Machine-learning estimates, not calculations

crystal, space group, case, functional, remark, result
anatase TiO2, -, interstitial Co atom and Ti at a site normally held by O on neighbouring sites, estimated HSE06, shallow levels aren't counted, E(+2/+1) − E_VBM 3.18 eV
wurtzite AlN, P63mc, Ca on Al's site next to Si on N's site, ML-estimated HSE06, -, binding energy at E_F = mid-gap 0.01 eV
zinc-blende ZnSe, F-43m, Hf substituting for Zn adjacent to the N interstitial, surrogate HSE06, -, binding energy (positive if they attract) (Hf_Zn(+1) + N_i(-1) → Hf_Zn–N_i(0)) 1.03 eV
ZrO2, P21/c, "migration of interstitial cadmium, monoclinic, charge 0", estimated HSE06, -, migration barrier 2.12 eV